Values estimated by a neural network for known or invented materials (not calculations):

ML-r2SCAN+rVV10 gives monolayer TiS3 in contact with VN (100) an unrelaxed work of adhesion of 0.79 J m⁻².
ML-PBEsol gives Ca6Pr2As3PbC4 in C2 a bulk modulus B0 of 53 GPa.
an ML model of the study of adsorption in HSE06 (starting from r2SCAN's structures) predicts that an AgPtAs(210) slab in No. 62 has a H adsorption energy (HSE06) of -0.24 eV.
ML-r2SCAN+rVV10 with HSE06 band edges predicts that the F-43m BP (110)/I4_1/a SrWO4 (112) heterointerface has a VBO (BP − SrWO4) of 3.63 eV.
ML-r2SCAN+rVV10 with HSE06 band edges predicts that Rh (001) deposited on HfGeO4 (001) has an n-type SBH of 2.39 eV.
ML-r2SCAN+rVV10 predicts that C12H15N7O2 in P21/m has a shear modulus of elasticity of 6.1 GPa.
ML-r2SCAN+rVV10 predicts that amorphous Ge7Pb93 (remark: a learned potential made the glass) has a density of 7.93 g/cm^3.
ML-r2SCAN predicts that PtGe deposited on c-BN (110) has a specific interface energy γi of 3.85 J m⁻².
ML-HSE06 predicts that C14H8F16I2N2 in No. 2 has a predicted energy gap of 5.09 eV.
ML-r2SCAN predicts that Ba3Pt8Sn in No. 160 has a plasma frequency of 2.96 eV.
ML-r2SCAN gives Bi4Sn3O12 in No. 148 a bulk modulus B0 of 114 GPa.
ML-r2SCAN predicts that ordered Mg3In0.75Al0.25 in No. 123 has a plasma frequency of 7.38 eV.
ML-HSE06 predicts that melt-quenched amorphous silicon magnesium oxynitride (Mg/(Si+Mg) = 0.5, N/(N+O) = 0.33) (remark: a learned potential made the glass) has a predicted bandgap with tail states of 4.11 eV.
ML-r2SCAN gives the (01-2) surface of GdY15O16(SO3)8 in P1 a surface formation energy of 0.77 J m⁻².
ML-r2SCAN+D4 predicts that Bi3PSe6 in No. 11 has a bulk modulus B0 of 26.0 GPa.
ML-r2SCAN predicts that Se in dilute solid solution in Sc (scandium) in No. 194 has an enthalpy of solution from the pure element of -2.01 eV.
ML-r2SCAN predicts that K4Na3LiSi9Ge2 in No. 14 has a bulk modulus B0 of 31.3 GPa.
ML-r2SCAN predicts that Ga/V site exchange in V3Ga (vanadium-gallium) in No. 223 (charge: 0) has an energy cost of swapping two nearby atoms of 0.71 eV.
ML-r2SCAN predicts that the (114) surface of Na2BeCu3Te2O6 in I4/mmm has a surface formation energy of 0.48 J m⁻².
ML-r2SCAN predicts that Sr3Nb4Pb4 in I-43m has a predicted energy gap of 0.00 eV.
ML-HSE06 gives LiGe2N3 in No. 9 a predicted energy gap of 3.93 eV.
ML-r2SCAN predicts that Zr12CoNi3B4 in No. 194 has a bulk modulus B0 of 133 GPa.
ML-r2SCAN+rVV10 with HSE06 band edges predicts that monolayer h-BN on Ti2CCl2 (remark: this method failed a lab check) has an n-type SBH of 3.68 eV.
ML-r2SCAN+U predicts that Li2NiP4O12 in No. 57 has an E_form of -2.38 eV per atom.
ML-HSE06 + spin-orbit coupling gives the interface of InGaAs (In fraction 0.6875) with In0.375Al0.625As0.5625P0.4375, coherently strained to (001)-oriented GaSb (remark: this method failed a lab check) a CBO (In0.375Al0.625As0.5625P0.4375 − In0.6875Ga0.3125As) of 0.85 eV.
ML-r2SCAN predicts that an Ag2ScDyO4(001) slab in No. 10 (remark: 4f levels left out) has an ionization potential (IP) of 4.55 eV.
ML-r2SCAN predicts that YRhO3 in No. 63 has a shear modulus of elasticity of 96 GPa.
ML-r2SCAN+rVV10 gives melt-quenched amorphous Al0.69Mg0.31O1.345 (remark: a learned potential made the glass) a Young's modulus E of 141 GPa.
ML-r2SCAN gives the (01-13) surface of Sc3Ge2Se in P-3m1 a vacuum work function of 4.07 eV.
ML-r2SCAN with HSE06's shift predicts that melt-quenched amorphous Zn0.55B0.45O1.225 (remark: a learned potential made the glass; this method failed a lab check) has a predicted optical band gap (Tauc) of 4.02 eV.
ML-r2SCAN gives melt-quenched amorphous Hf0.9Si0.05Zr0.05O2 (remark: a learned potential made the glass) a total dielectric constant (electronic + ionic) of 18.5.
ML-r2SCAN predicts that KNbS3 in No. 227 has a bulk modulus B0 of 44.5 GPa.